Estimated by a model fitted to DFT

| Formula | Theory | Remark | Result |
|---|---|---|---|
| W(110) on Si-ended W5Si3(110) (W5Si3 structure) | ML-r²SCAN+rVV10 | this method has passed no lab check, and failed one on pairs that react | work of interfacial separation per unit area 4.23 J m⁻² |
| monoclinic SrAl4O7(100) with a tetragonal La2Pd2O5(110) overlayer | ML-r²SCAN+rVV10 | - | interface separation energy 1.53 J m⁻² |